Crystal	Method	Remark	Result
cubic YN(100)/cubic ZnS(110) stack	ML-r2SCAN+rVV10 with HSE06 band edges	-	valence band step from ZnS to YN 0.82 eV
cubic Rb2Se(111)/orthorhombic Sr2Nb2O7(010) stack	ML-r2SCAN+rVV10 with HSE06 band edges	-	valence band step from Sr2Nb2O7 to Rb2Se 2.89 eV
I-42d AgAlS2(101) on Fd-3m Si(100)	ML-r2SCAN+rVV10 with HSE06 band edges	-	valence band step from Si to AgAlS2 -1.34 eV
trigonal Ho2O2Se(0001)/rhombohedral InF3(01-12) stack	ML-r2SCAN+rVV10 with HSE06 band edges	4f levels left out	valence band step from InF3 to Ho2O2Se 5.35 eV
cubic CaS(100)/tetragonal AgAlS2(110) stack	ML-r2SCAN+rVV10 with HSE06 band edges	-	valence band step from AgAlS2 to CaS -0.23 eV
trigonal SnSe2(0001)/orthorhombic LaInO3(100) stack	ML-r2SCAN+rVV10 with HSE06 band edges	-	valence band step from LaInO3 to SnSe2 0.39 eV
tetragonal Cs2HgO2(001)/tetragonal BaTiO3(100) stack	ML-r2SCAN+rVV10 with HSE06 band edges	-	valence band step from BaTiO3 to Cs2HgO2 0.61 eV
orthorhombic Pb3O4(100)/tetragonal TmOI(001) stack	ML-r2SCAN+rVV10 with HSE06 band edges	4f levels left out	valence band step from TmOI to Pb3O4 0.14 eV
tetragonal Ba4As2O(001)/tetragonal BaHfN2(001) stack	ML-r2SCAN+rVV10 with HSE06 band edges	-	valence band step from BaHfN2 to Ba4As2O 0.51 eV
cubic SrO(100)/wurtz-stannite Cu2CdSiS4(010) stack	ML-r2SCAN+rVV10 with HSE06 band edges	-	valence band step from Cu2CdSiS4 to SrO -0.32 eV
hexagonal Ba4Ta2O9(0001)/orthorhombic SrSi6N8(100) stack	ML-r2SCAN+rVV10 with HSE06 band edges	-	valence band step from SrSi6N8 to Ba4Ta2O9 0.03 eV
orthorhombic AlInN2(010) [wurtzite (10-10)]/cubic Si(110) stack, coincidence cell 2	ML-r2SCAN+rVV10 with HSE06 band edges	-	valence band step from Si to AlInN2 -1.55 eV
tetragonal AgGaSe2(101)/hexagonal CaP(10-10) stack	ML-r2SCAN+rVV10 with HSE06 band edges	-	valence band step from CaP to AgGaSe2 -0.92 eV
monoclinic Y2SiO5(10-1)/hexagonal Al5C3N(0001) stack, coincidence cell 2	ML-r2SCAN+rVV10 with HSE06 band edges	-	valence band step from Al5C3N to Y2SiO5 -3.28 eV
R-3m KLaTe2(10-14) on Fd-3m Ge(100), fit 2	ML-r2SCAN+rVV10 with HSE06 band edges	-	valence band step from Ge to KLaTe2 -1.30 eV
monoclinic As2Te3(100)/wurtz-stannite Cu2HgSiSe4(010) stack	ML-r2SCAN+rVV10 with HSE06 band edges	-	valence band step from Cu2HgSiSe4 to As2Te3 0.43 eV